Approximate values from a learned model for possibly hypothetical materials.

RhBi<sub>9</sub>La<sub>26</sub>Se<sub>4</sub>O<sub>12</sub> (Immm, No. 71) by ML-r²SCAN+rVV10 => optical absorption per unit volume of a small spherical particle in water between 400 and 700 nm 11.9 μm²/μm³
VTi<sub>8</sub>Ta<sub>7</sub>O<sub>24</sub> (P2<sub>1</sub>/m, No. 11) by ML-DFT (r2SCAN) => optical absorption per unit volume of a small spherical particle in water between 400 and 700 nm 14.5 μm²/μm³
La3Ru2Al7 (R-3m) by ML-DFT (r2SCAN) => optical absorption per unit volume of a small spherical particle in water between 400 and 700 nm 14.2 μm²/μm³
La2IrSi (P21/m) by ML-DFT (r2SCAN) => optical absorption per unit volume of a small spherical particle in water between 400 and 700 nm 15.7 μm²/μm³
Hf<sub>6</sub>ZrY (P4/mmm, No. 123) by ML-DFT (r2SCAN) => optical absorption per unit volume of a small spherical particle in water between 400 and 700 nm 16.3 μm²/μm³
Pt<sub>3</sub>Pd<sub>2</sub>Sr (P6/mmm, No. 191) by ML-DFT (r2SCAN) => optical absorption per unit volume of a small spherical particle in water between 400 and 700 nm 16.7 μm²/μm³
CaMgCu2C2 (P-3m1) by ML-DFT (r2SCAN) => optical absorption per unit volume of a small spherical particle in water between 400 and 700 nm 28.8 μm²/μm³
Sr4CuMn3O12 (Im-3m) by ML-DFT (r2SCAN) => optical absorption per unit volume of a small spherical particle in water between 400 and 700 nm 16.0 μm²/μm³
Ba<sub>2</sub>Ca<sub>2</sub>GaSbRh (I4mm, No. 107) by ML-r²SCAN+rVV10 => optical absorption per unit volume of a small spherical particle in water between 400 and 700 nm 18.8 μm²/μm³
NiNbTi<sub>4</sub> (P4/mmm, No. 123) by ML-DFT (r2SCAN) => optical absorption per unit volume of a small spherical particle in water between 400 and 700 nm 14.9 μm²/μm³
Mg<sub>6</sub>Pd<sub>5</sub> (Immm, No. 71) by ML-DFT (r2SCAN) => optical absorption per unit volume of a small spherical particle in water between 400 and 700 nm 31.6 μm²/μm³
ScV3Ga6Pd2 (Pmc21) by ML-DFT (r2SCAN) => optical absorption per unit volume of a small spherical particle in water between 400 and 700 nm 12.0 μm²/μm³
Pt<sub>6</sub>Pd<sub>2</sub>Y<sub>2</sub>LaBa<sub>4</sub> (Immm, No. 71) by ML-DFT (r2SCAN) => optical absorption per unit volume of a small spherical particle in water between 400 and 700 nm 16.2 μm²/μm³
CaMg14Cu (Amm2) by ML-DFT (r2SCAN) => optical absorption per unit volume of a small spherical particle in water between 400 and 700 nm 8.29 μm²/μm³
Au<sub>2</sub>Ir<sub>6</sub>Ag<sub>3</sub>Y<sub>8</sub>Ca (I4/m, No. 87) by ML-DFT (r2SCAN) => optical absorption per unit volume of a small spherical particle in water between 400 and 700 nm 18.1 μm²/μm³
AuNi<sub>2</sub>Sc<sub>2</sub> (P4/mbm, No. 127) by ML-DFT (r2SCAN) => optical absorption per unit volume of a small spherical particle in water between 400 and 700 nm 17.3 μm²/μm³
BiTa<sub>2</sub>ScS<sub>2</sub>O (Cmmm, No. 65) by ML-DFT (r2SCAN) => optical absorption per unit volume of a small spherical particle in water between 400 and 700 nm 14.6 μm²/μm³
SrPtGa2Ge (P4/mmm) by ML-DFT (r2SCAN) => optical absorption per unit volume of a small spherical particle in water between 400 and 700 nm 14.4 μm²/μm³
La11Ru12C18 (I-43m) by ML-DFT (r2SCAN) => optical absorption per unit volume of a small spherical particle in water between 400 and 700 nm 13.3 μm²/μm³
Mo<sub>3</sub>V<sub>2</sub>Ti<sub>3</sub>Ta<sub>10</sub>Zr<sub>2</sub> (Fdd2, No. 43) by ML-DFT (r2SCAN) => optical absorption per unit volume of a small spherical particle in water between 400 and 700 nm 13.4 μm²/μm³
TaGeRhAl (F-43m, No. 216) by ML-DFT (r2SCAN) => optical absorption per unit volume of a small spherical particle in water between 400 and 700 nm 10.5 μm²/μm³
Y3ZrHf12 (P4/mmm) by ML-DFT (r2SCAN) => optical absorption per unit volume of a small spherical particle in water between 400 and 700 nm 16.9 μm²/μm³
Nb<sub>3</sub>TiZrYb<sub>3</sub> (Pm-3m, No. 221) by ML-DFT (r2SCAN) => optical absorption per unit volume of a small spherical particle in water between 400 and 700 nm 15.6 μm²/μm³
Ba2GaPd7 (Pmmm) by ML-DFT (r2SCAN) => optical absorption per unit volume of a small spherical particle in water between 400 and 700 nm 16.7 μm²/μm³
Nb<sub>2</sub>RhNiLa<sub>6</sub> (R3, No. 146) by ML-DFT (r2SCAN) => optical absorption per unit volume of a small spherical particle in water between 400 and 700 nm 14.5 μm²/μm³
AuNi<sub>3</sub>S<sub>4</sub> (R-3m, No. 166) by ML-DFT (r2SCAN) => optical absorption per unit volume of a small spherical particle in water between 400 and 700 nm 19.4 μm²/μm³
Ag<sub>3</sub>Cu<sub>4</sub>Ge (P-31c, No. 163) by ML-DFT (r2SCAN) => optical absorption per unit volume of a small spherical particle in water between 400 and 700 nm 21.6 μm²/μm³
PrCoB4 (I4/mmm) by ML-DFT (r2SCAN) => optical absorption per unit volume of a small spherical particle in water between 400 and 700 nm 15.4 μm²/μm³
BaNdMn2O6 (C2/m) by ML-r²SCAN+U => optical absorption per unit volume of a small spherical particle in water between 400 and 700 nm 12.5 μm²/μm³
Bi<sub>3</sub>HgSn<sub>2</sub>TlTa<sub>2</sub> (C2/m, No. 12) by ML-r²SCAN+rVV10 => optical absorption per unit volume of a small spherical particle in water between 400 and 700 nm 10.7 μm²/μm³
BaMnSn3Ge (I4mm) by ML-DFT (r2SCAN) => optical absorption per unit volume of a small spherical particle in water between 400 and 700 nm 13.1 μm²/μm³
MoBaSiN (P4/nmm, No. 129) by ML-DFT (r2SCAN) => optical absorption per unit volume of a small spherical particle in water between 400 and 700 nm 16.3 μm²/μm³